Rough figures, taken from calculations and perturbed at random.

Applied to Bi in place of N at the interface of Al0.25Ga0.75N on GaN(0001) (2.85×10¹⁴ per cm²), approximate hybrid DFT (HSE06) gives the impurity energy difference (Al0.25Ga0.75N bulk minus GaN bulk) as 0.52 eV.
[approximate r2SCAN with HSE06 band edges] The φ_Bn for the 4H-SiC(000-1)/Y3Si5 interface (remark: this method failed its lab check) is about 2.39 eV.
Evaluating the φ_Bp for a P6_3/mmc Ti3Al(10-10)/R-3m RbNdSe2(0001) Schottky contact (remark: this method failed a lab check: a barrier's change between two metals on one substrate; 4f levels left out) with approximate r2SCAN+rVV10 with HSE06 band edges gives -0.2 eV.
Next is Pm-3m TiRu(111) on Cm AlGa3N4(010) [wurtzite (11-20)] (remark: this method failed a lab check: a barrier's change between two metals on one substrate), where approximate r2SCAN+rVV10 with HSE06 band edges puts the φ_Bn at 1.2 eV.
Approximate r2SCAN with hybrid band edges puts the conduction band discontinuity ΔE_c (positive if higher in the insulator) for Tm2O3 in contact with InP (remark: a learned potential made the glass; this method failed its lab check; 4f levels left out) at 2.72 eV.
The binding energy of the complex for neutral pair from neutral constituents (isolated defects minus complex) obtained with approximate hybrid DFT (HSE06) for Cl on S's site next to Se on S's site in 2H-MoS2 (P63/mmc) (remark: Cl_S–Se_S(0) has its parts in two layers) is -0.63 eV.
Entry for Ge in place of Al or Ga at the interface of Al0.25Ga0.75N on GaN(0001) (2.85×10¹⁴ per cm²): approximate DFT (r2SCAN) impurity energy difference (Al0.25Ga0.75N bulk minus GaN bulk) = 0.13 eV.
